Surrogate-model predictions

{"formula": "C2/m Ni3Sn4(100) on Pm-3m ThRh3(100)", "xc": "ML-predicted r²SCAN+rVV10", "interface separation energy [J m⁻²]": 3.76}